Neural-network predictions for possibly hypothetical materials:

ML-r²SCAN run on monoclinic Ta₂₄MnS₄₉ (space group Cm) finished: μ_0M = 0.034 T
ML-HSE06 run on orthorhombic Mn₃Ca₂O₈ (space group Cmc2₁) finished: μ_0M = 0.151 T